# Learned estimates of DFT results for real and hypothetical materials

[ML-r2SCAN] YTa2NbO6 (Cmcm): effective mass of a hole (m*_h) = 0.8 m_0
[ML-r2SCAN] In8W7Se14S8 (R3, no. 146): effective mass of a hole (m*_h) = 1.5 m_0
[ML-r2SCAN+rVV10] Ba2PbO2I2 (I4/mmm, no. 139): effective mass of a hole (m*_h) = 0.7 m_0
[ML-r2SCAN] SrGa2O4 (P21/c, no. 14): effective mass of a hole (m*_h) = 12 m_0
[ML-r2SCAN+rVV10] KRb8Li2Sn2Br15 (Imm2, no. 44): effective mass of a hole (m*_h) = 1.8 m_0
[ML-r2SCAN+U] KCr3O6(PO4)2 (P21/m, no. 11): effective mass of a hole (m*_h) = 11 m_0
[ML-r2SCAN] ScGeBO5 (P-1, no. 2): effective mass of a hole (m*_h) = 3.2 m_0
[ML-r2SCAN] BaB2Te6 (P21, no. 4): effective mass of a hole (m*_h) = 1.1 m_0
[ML-r2SCAN+U] Ba9Mn7O21 (R-3c, no. 167): effective mass of a hole (m*_h) = 19 m_0
[ML-r2SCAN+rVV10] K6HgTe4 (P63mc, no. 186): effective mass of a hole (m*_h) = 1.9 m_0
[ML-HSE06 with spin-orbit coupling where it matters, averaged at 300 K, over all directions] Li5SbTe (P4/mmm, no. 123): ⟨m_h*⟩ (HSE06) = 0.4 m_0
[ML-r2SCAN] TbAgS2 (R3, no. 146): effective mass of a hole (m*_h) = 0.9 m_0